Approximate values from a learned model (not first-principles results):

crystal & space group & system & functional & work function φ [eV] \\
\hline
V-Zn compound V$_6$Zn$_7$ & R$\bar{3}$m & (10$\bar{1}$4) slab & ML-r²SCAN & 4.16 \\
ordered Zr$_2$Ge$_{0.5}$Si$_{2.5}$(100) & Pmma & - & ML-r²SCAN & 4.23 \\
AcGe$_2$Bi$_4$(100) & P4$_2$/mnm & - & ML-r²SCAN & 3.91 \\
TaWAu4 & P-3m1 & (0001) surface & ML-r2SCAN+D4 & 4.73 \\